Machine-learning estimates for known or invented materials (not calculations).

ML-r²SCAN+rVV10 with HSE06 band edges run on Cmce Ga(001) on Fm-3m K2S(111) (remark: this method failed a lab check) finished: n-SBH = 0.85 eV
ML-HSE run on Sr2SnHf6O16 (space group R-3) finished: estimated band gap Eg = 5.91 eV
ML-r²SCAN+rVV10 with HSE06 band edges run on P-4m2 AlInP2(112) [zincblende (110)] on Fm-3m NaI(100) finished: valence band offset (AlInP2 relative to NaI) = 1.04 eV
ML-r²SCAN run on Ti2AlGa2Ni (space group C2/m) finished: K0 = 136 GPa